Estimates from a network trained on simulations for possibly hypothetical materials.

| crystal | space group | case | functional | ionization energy [eV] |
|---|---|---|---|---|
| C₁₂H₁₃O₉Rb(110) slab | P2₁/c | from the bulk band edges | ML-DFT-HSE06 | 6.41 |
| ZrGe₂TeO₈(100) slab | P2₁/c | from the bulk band edges | ML-DFT-r2SCAN | 7.23 |
| Sr₂Ti₂SnO₈(100) slab | C2/m | from the bulk band edges | ML-r2SCAN+U | 3.46 |
| Ba2FeUO6 | Fm-3m | (111) surface, from the bulk band edges | ML-r2SCAN+U | 3.82 |
| P₁₀Ru₁₀Se₃S₂(001) slab | C2 | from the bulk band edges | ML-DFT-HSE06 | 5.48 |
| CaS | Ima2 | (010) surface, from the bulk band edges | ML-DFT-HSE06 | 5.45 |
| CaCu₂Te₂(114) slab | I4₁/amd | from the bulk band edges | ML-DFT-HSE06 | 4.93 |
| CaFeAlO₄(001) slab | Cmcm | from the bulk band edges | ML-DFT-HSE06 | 6.22 |